{"formula": "CaYMgSn", "sg": "P4/mmm", "xc": "ML-r2SCAN meta-GGA", "θD [K]": 305}